ML-r2SCAN+rVV10 predicts that P-3m1 HfS2(0001) on I4/mmm Ca4Sb2O(001) has an interface dipole of 1.2 eV.
ML-r2SCAN+rVV10 gives a hexagonal CaAgP(10-10)/trigonal CaMg2Sb2(0001) junction an interface dipole of 0.2 eV.